Machine-learning estimates for real and hypothetical materials

hexagonal Al₂Ge₃As₆Pt₄Rh₃ [P6̄] was studied in ML-r2SCAN, where its Debye temperature θ_D equals 338 K.
Y2Ga4Fe5Ir7Rh2 [Imm2] was studied in ML-r2SCAN, where its Debye temperature θ_D equals 342 K.
NbMo4Rh5 [P4/mmm] was studied in ML-r2SCAN, where its Debye temperature θ_D equals 487 K.
Within ML-r2SCAN, orthorhombic NiCuCoYSb₄Se [Imma] is found to have a Debye temperature θ_D of 282 K.
Within ML-r2SCAN, Nb6IrAs [Pm-3] is found to have a Debye temperature θ_D of 384 K.
trigonal Na₂BaMgP₂O₈ [P3̄m1] was studied in ML-r2SCAN, where its Debye temperature θ_D equals 532 K.
triclinic Bi₆ZnO₂₀Ta₄ [P1] was studied in ML-r2SCAN, where its Debye temperature θ_D equals 348 K.
Within ML-r2SCAN, rhombohedral Sr₆NaHfC₆O₁₈ [R3̄] is found to have a Debye temperature θ_D of 394 K.
triclinic Bi₃Te₂SbO₁₂ [P1] was studied in ML-r2SCAN, where its Debye temperature θ_D equals 327 K.
Within ML-r2SCAN+rVV10, rhombohedral ScY₂LaS₆ [R3] is found to have a Debye temperature θ_D of 301 K.
monoclinic Ba₂Si₃Se₈ [C2/m] was studied in ML-r2SCAN+rVV10, where its Debye temperature θ_D equals 156 K.
monoclinic Mg₂SrRa₃Si₄O₁₄ [Cm] was studied in ML-r2SCAN, where its Debye temperature θ_D equals 384 K.